Machine-learning estimates, not calculations

formula	symmetry	system	method	result
4H-SiC	P63mc	Al on Si's site next to Sr on C's site	surrogate HSE	Eb for (Al_Si–Sr_C)^{-} formed from Al_Si^{-} + Sr_C^{0} (isolated defects minus complex) 0.67 eV
A-lanthanum oxide	-	Fe interstitial defect paired with a Na interstitial defect	estimated HSE	Eb for neutral defects (isolated defects minus complex) 0.29 eV
α-alumina	-	Fe-for-Al substitution paired with a Zr-for-Al substitution	estimated HSE	Eb for (Fe_Al–Zr_Al)^{-} formed from Fe_Al^{-} + Zr_Al^{0} (isolated defects minus complex) 0.84 eV
alpha-quartz SiO2	P3221	Y on Si's site next to a vacancy of Si	ML-predicted HSE	Eb for (Y_Si–V_Si)^{5-} formed from Y_Si^{-} + V_Si^{4-} (isolated defects minus complex) -0.88 eV
monoclinic zirconia	P2_1/c	Mg-for-Zr substitution paired with the O self-interstitial	ML-predicted HSE	Eb for (Mg_Zr–O_i)^{+} formed from Mg_Zr^{0} + O_i^{+} (isolated defects minus complex) 1.31 eV
monoclinic hafnium oxide	P2_1/c	I-for-O substitution paired with a Nb-for-Hf substitution	ML-estimated HSE	Eb for (I_O–Nb_Hf)^{+} formed from I_O^{+} + Nb_Hf^{0} (isolated defects minus complex) 0.49 eV
gallium nitride	-	La-for-Ga substitution paired with a vacancy on the N sublattice	ML-estimated HSE	Eb for Fermi level at the valence band maximum (isolated defects minus complex) 1.23 eV
beta-silicon nitride	-	Hf-for-Si substitution paired with a Sn-for-Si substitution	estimated HSE	Eb for (Hf_Si–Sn_Si)^{0} formed from Hf_Si^{0} + Sn_Si^{0} (isolated defects minus complex) -0.1 eV
IGZO	P2/m	Zr-for-In substitution paired with a vacancy on the O sublattice, alloy in an ordered configuration	ML-HSE	Eb for Fermi level in the middle of the gap (isolated defects minus complex) -0.55 eV
CuAu-type In0.5Ga0.5As	-	W-for-Ga substitution paired with an Y-for-Ga substitution, alloy in an ordered configuration	ML-predicted HSE	Eb for (W_Ga–Y_Ga)^{+} formed from W_Ga^{+} + Y_Ga^{0} (isolated defects minus complex) 0.06 eV
Si2N2O	Cmc21	C on O's site next to Zr on Si's site	estimated HSE	Eb for neutral defects (isolated defects minus complex) -0.27 eV
cubic Sc2O3	Ia-3	Fe on Sc's site next to Nb on Sc's site	ML-HSE	Eb for (Fe_Sc–Nb_Sc)^{3-} formed from Fe_Sc^{2-} + Nb_Sc^{-} (isolated defects minus complex) 0.34 eV
anatase titanium dioxide	I4_1/amd	Al-for-Ti substitution paired with a Si-for-O substitution	ML-HSE	Eb for (Al_Ti–Si_O)^{2-} formed from Al_Ti^{-} + Si_O^{-} (isolated defects minus complex) 0.21 eV
α-quartz GeO2	P3121	Li on Ge's site next to interstitial F	ML-estimated HSE	Eb for (Li_Ge–F_i)^{0} formed from Li_Ge^{0} + F_i^{0} (isolated defects minus complex) 2.2 eV
zinc-blende SiGe	F-43m	As on Si's site next to Zn on Ge's site, an ordered alloy	estimated HSE	Eb for (As_Si–Zn_Ge)^{-} formed from As_Si^{+} + Zn_Ge^{2-} (isolated defects minus complex) 1.03 eV
cubic yttrium oxide	Ia-3	As-for-Y substitution paired with a Sc-for-Y substitution	estimated HSE	Eb for Fermi level in the middle of the gap (isolated defects minus complex) 0.23 eV
ordered Hf0.5Zr0.5O2	Pc	Ba-for-Zr substitution paired with a vacancy on the Hf sublattice, alloy in an ordered configuration	surrogate HSE	Eb for (Ba_Zr–V_Hf)^{6-} formed from Ba_Zr^{2-} + V_Hf^{4-} (isolated defects minus complex) -0.32 eV
zinc-blende InP	F-43m	vacancy of In next to interstitial F	ML-estimated HSE	Eb for neutral defects (isolated defects minus complex) 1.53 eV
diamond cubic Si	Fd-3m	Pd on Si's site next to interstitial Na	ML-predicted HSE	Eb for Fermi level at the conduction band minimum (isolated defects minus complex) 0.78 eV
cubic diamond (carbon)	-	substitutional Ti dopant paired with a Cr interstitial defect	ML-predicted HSE	Eb for (Ti_C–Cr_i)^{2+} formed from Ti_C^{0} + Cr_i^{2+} (isolated defects minus complex) 1.41 eV
zinc oxide	-	Sc-for-Zn substitution paired with a Ti-for-Zn substitution	ML-estimated HSE	Eb for neutral defects (isolated defects minus complex) -0.42 eV
wurtzite AlN	P63mc	interstitial H next to interstitial N	ML-HSE	Eb for neutral defects (isolated defects minus complex) 3.86 eV
HfSiO4	I41/amd	Be on Hf's site next to a vacancy of Hf	estimated HSE	Eb for Fermi level at the valence band maximum (isolated defects minus complex) -0.66 eV
gallium arsenide	-	antisite Ga on the As sublattice paired with a Ta-for-Ga substitution	ML-HSE	Eb for neutral defects (isolated defects minus complex) 2.18 eV
monoclinic gallium oxide	-	W-for-Ga substitution paired with an Y-for-Ga substitution	ML-predicted HSE	Eb for Fermi level at the host's own trapped hole's level (isolated defects minus complex) 0.04 eV
germanium	-	substitutional As dopant paired with a substitutional Zn dopant	surrogate HSE	Eb for neutral defects (isolated defects minus complex) 1.62 eV
ZrSiO4	I41/amd	Ga on O's site next to Mn on Si's site	surrogate HSE	Eb for (Ga_O–Mn_Si)^{0} formed from Ga_O^{+} + Mn_Si^{-} (isolated defects minus complex) 2.62 eV